# Neural-network predictions for possibly hypothetical materials (not simulated directly)

[ML-r2SCAN and PBEsol+U] AlCrSe3 (Pnma): high-frequency dielectric constant ε∞ = 8
[ML-r2SCAN and r2SCAN+rVV10] monoclinic BiH3 (C2/m): high-frequency dielectric constant ε∞ = 5.5
[ML-r²SCAN] cubic Mg3ZnSe4 (P-43m): optical dielectric constant calculated with r2SCAN = 4.7
[ML-HSE06] monoclinic V2OCl4 (P21/m): high-frequency dielectric constant ε∞ = 3.7
[ML-r²SCAN] RbCuTe (P213): optical dielectric constant calculated with r2SCAN = 6.3
[ML-r2SCAN and r2SCAN+rVV10] rhombohedral K3AsO3 (R3m): high-frequency dielectric constant ε∞ = 2.7
[ML-r2SCAN and r2SCAN+rVV10] orthorhombic Ba3Ca6Mg3SiP10 (Cmc21): high-frequency dielectric constant ε∞ = 8.0
[ML-HSE06] Bi12SnSe20 (I23): high-frequency dielectric constant ε∞ = 12
[ML-r2SCAN and r2SCAN+rVV10] rhombohedral PbSi4Te4Se (R3m): high-frequency dielectric constant ε∞ = 29
[ML-r²SCAN] monoclinic LuTaO4 (C2/c): high-frequency dielectric constant ε∞ = 4.4
[ML-r²SCAN] trigonal BaPtTeO6 (P312): high-frequency dielectric constant ε∞ = 4.0
[ML-r²SCAN] YCu3O6 (P21/c): optical dielectric constant calculated with r2SCAN = 11
[ML-r2SCAN+U and HSE06] monoclinic SrPtGe2O6 (C2/c): high-frequency dielectric constant ε∞ = 3.6
[ML-HSE06] tetragonal Zn3BeSe4 (I-42m): high-frequency dielectric constant ε∞ = 6.0
[ML-r2SCAN+U and HSE06] triclinic W3O6(BO3)2 (P1): high-frequency dielectric constant ε∞ = 4.2
[ML-r2SCAN and r2SCAN+rVV10] triclinic Zn4GeSb2Te4Au2Se6 (P-1): high-frequency dielectric constant ε∞ = 12